Estimates, from a fitted model

Each compound, then its ML-estimated band gap [electron-volts]
YRbZnSe$_{3}$: 2.52
AgIn$_{0.9}$Ir$_{0.1}$Se$_{2}$: 1.09
Fd-3m Li2NiTi3S8: 0.49
O$_{2}$Sn$_{0.05}$Ti$_{0.95}$: 3.22
La$_{3}$Ni$_{1.84}$Co$_{0.16}$O$_{7}$: 1.78
Ge(MoO3)2: 1.05
SrLa$_{2}$PdS$_{5}$: 1.47
Bi$_{3}$S$_{2}$ClO$_{11}$: 3.86
MgGeN$_{1.8}$C$_{0.2}$: 3.53
Sr3AlRe2H23: 3.68
Mn2SiO5: 2.13
Bi$_{2}$Se$_{2.4}$S$_{0.6}$: 0.39
GaCuSnSe$_{4}$: 1.27
K$_{3}$Y(AsS$_{4}$)$_{2}$: 2.28
Cu2GeSe2.5S0.5: 1.05
strontium orthogermanate (Sr$_{2}$GeO$_{4}$): 5.08
CaLa$_{2}$O$_{4}$: 5.19
B3Pb5S9F: 2.16
Ba2GeO4: 5.10
Sr$_{3}$(TaO$_{4}$)$_{2}$: 4.78
SiSbO3: 4.15
Ca$_{2}$ReCrO$_{6}$: 0.32
AlC$_{3}$NS$_{1.8}$O$_{0.2}$Cl$_{5}$: 3.65
Cs$_{2}$BaCu$_{2}$Se$_{4}$: 1.09